# Machine-learning estimates for possibly hypothetical materials (not simulated directly)

Q: What does ML-r2SCAN+rVV10 with HSE06 band edges give for Mo(110) on BAs(110) (zinc blende structure)?
A: The electron barrier is 1.40 eV.

Task: estimate the ML-r2SCAN result for orthorhombic La₁₁S₁₆ in P2₁2₁2.
Answer: predicted band gap 0.00 eV